crystal, method, remark, work of separation [J/m^2]
Fm-3m VN(100)/Pnma TiSi(001) stack, ML-r2SCAN+rVV10, this method failed a lab check, 1.97